## Pr4Ag5Si4O16F in I-4, #82, T/K = 300
ML-r²SCAN results
coherence contribution to lattice thermal conductivity in percent: 42